Surrogate-model predictions

surrogate r2SCAN+rVV10 gives Cr3C(010) [Pnma] on Pt2Si3(0001) [P63/mmc] a work of separation W_sep of 4.82 J/m2. surrogate r2SCAN+rVV10 predicts that P4132 Ta3Al2C(100) on P63/mmc Os(10-11) has a work of separation W_sep of 5.37 J/m2. surrogate r2SCAN+rVV10 gives Zr3AlN(021) [Cmcm] on Si(100) [Fd-3m] (remark: this method failed a lab check: work of separation) a work of separation W_sep of 3.12 J/m2. surrogate r2SCAN+rVV10 gives Nb2B3(111) [Cmcm] on Li(110) [Im-3m] a work of separation W_sep of 2.3 J/m2.